formula & space group & case & method & IP [eV] \\
\hline
SrBiBS$_{4}$ & P2$_{1}$/m, monoclinic & (100) face, from the bulk band edges & ML-HSE06 hybrid DFT & 5.8 \\
LiNp$_{4}$H$_{3}$I$_{24}$ & P$\bar{1}$, triclinic & (01$\bar{1}$) face, from the bulk band edges & ML-r2SCAN+rVV10 & 6.4 \\
Ba$_{6}$ZnRu$_{2}$O$_{12}$ & Amm2, orthorhombic & (001) face, from the bulk band edges & ML-HSE06 hybrid DFT & 3.9 \\
CsEuCl$_{3}$ & Pnma, orthorhombic & (100) face, from the bulk band edges & ML-r2SCAN+rVV10 & 3.4 \\